Formula; Space group; System; Method; Λ_median of heat-carrying phonons [nm]
MgTeO4; #60; for T = 300 K; ML-r²SCAN; 46
Zn2Mn2Ta2O9; #165; for T = 300 K; ML-r2SCAN+U; 12